Neural-network predictions for known or invented materials (not calculations):

Calculations on a neutral vacancy on the Se sublattice in In4B21Se30S3 (space group P-3m1) (Se-rich) with ML-DFT (r2SCAN) yield a defect formation energy without geometry optimisation of 3.26 eV.
Calculations on an Al substitutional on Ge in CuGeAsS (space group R3m) (in the growth that favours it most) with ML-r²SCAN with HSE06 band edges (remark: further charges may be stable) yield a formation energy in the 0 charge state with the Fermi level at the valence band maximum of 0.98 eV.